These calculated values have been blurred a little, so none is exact.

For the ΔE_m for 3D migration for platinum interstitial migration in zinc-blende GaAs (q = 0), the approximate r²SCAN value is about 0.63 eV.
Here the valence band offset ΔE_v (positive if lower in the second layer) for the AlSb/In0.25Al0.75Sb interface, strained to GaSb (001) is given by approximate HSE06 + spin-orbit coupling as about -0.25 eV.
The approximate r2SCAN+rVV10 with HSE06 band edges data give the valence band offset ΔE_v (positive if lower in the substrate) for the HgCdTe2 (001) [P-4m2] [zincblende (100)]/MgTa2O6 (100) [P42/mnm] interface as about 3.71 eV.
With exchange and correlation described by approximate r2SCAN+rVV10 with HSE06 band edges, the conduction band offset ΔE_c (positive if lower in the substrate) for the As2Te3 (001) [C2/m]/TbAsO4 (100) [I41/amd] interface (remark: 4f levels left out) is about -1.3 eV.
According to approximate r²SCAN, the segregation energy from bulk Si for Te replacing Ge or Si at the interface between Ge and the Si(001) substrate (0.84 x 10^14 cm^-2) equals about 0.04 eV.
Estimated pair binding energy (positive if bound) for neutral defects for the Ga_As–Zn_Ga center in ZB GaAs (approximate HSE): 0.93 eV.
We report the approximate r²SCAN metastable (0/-) thermodynamic transition level above the valence band edge for the Ge_Zr–Nb_Zr center in baddeleyite (ZrO2) as 2.04 eV.
Approximate r²SCAN interfacial segregation energy relative to bulk In0.5Ga0.5P for Zn in place of Al, Ga or In at the interface of In0.5Al0.5P on In0.5Ga0.5P(001) (0.78×10¹⁴ per cm²): about 0.10 eV.
We report the approximate r²SCAN pair binding energy (positive if bound) for (Sc_Hf–W_Hf)′ from Sc_Hf′ + W_Hf× for the Sc_Hf–W_Hf center in ordered Hf0.5Zr0.5O2 (Pc, monoclinic, modeled as an ordered alloy) as -0.11 eV.
[approximate r2SCAN+rVV10 with HSE06 band edges] The p-type Schottky barrier for GaP (110) [F-43m] covered by Co2MnGa (110) [Fm-3m] (remark: this method failed a lab check: a barrier's change between two metals on one substrate) is 1.23 eV.
Note that the approximate HSE pair binding energy (positive if bound) for neutral defects for Au on Si's site next to interstitial Cr in diamond cubic Si (Fd-3m) is about 1.91 eV.
